Estimates, from a fitted model

For each compound: ML-estimated Debye θ [kelvins]; ML-estimated atomic volume [Å³]; ML-estimated thermal conductivity κ [W/(cm K)]; ML-estimated incompressibility [gigapascals]
Fe₄HgSn₂W₂Yb: 272 16.6 0.0471 130
CdGaSb₂: 215 30 0.055 51
beryllium arsenide (P-3m1): 478 14.2 0.160 80
AsCMo₃: 448 13.3 0.156 270
GdY2Sn: 224 29 0.077 51
Al₆Ba: 401 22 0.248 57
YSe4P12: 283 23 0.0238 29
Nb₂₀.₄Ni₁.₁₄Ge₃.₉Ru₄.₅₆: 397 16.6 0.108 220